# ML estimates for real and hypothetical materials

We ran ML-r2SCAN on the (201) surface of K3TiF7 (potassium titanium fluoride) (P4/mbm) and found that its occupied surface-state level above the bulk VBM is 0.33 eV.